Estimated by a model fitted to DFT

compound & method & remark & work of separation [J/m2] \\
\hline
TaNi$_2$(110) grown on NbIr$_3$(100) & ML-predicted r2SCAN+rVV10 & - & 5.48 \\
Ba$_2$ZrS$_4$(001) grown on ZnSnAs$_2$(110) & ML-predicted r2SCAN+rVV10 & - & 0.46 \\
Si(110) grown on Ba$_4$Sb$_2$O(101) & ML-predicted r2SCAN+rVV10 & - & 1.4 \\
RuB$_2$(100) grown on Nb$_5$N$_6$(0001) & ML-predicted r2SCAN+rVV10 & - & 2.6 \\
NiAl(110) grown on Al(111) & ML-predicted r2SCAN+rVV10 & - & 2.51 \\
MoP(10-10) grown on CdGeAs$_2$(110) & ML-predicted r2SCAN+rVV10 & this method failed a lab check: work of separation & 1.09 \\
BaPd(010) grown on Ta$_3$AlC$_2$(0001) & ML-predicted r2SCAN+rVV10 & - & 1.44 \\
NdHg(100) grown on Tm$_2$O$_2$S(01-11) & ML-predicted r2SCAN+rVV10 & this method failed a lab check: work of separation & 2.21 \\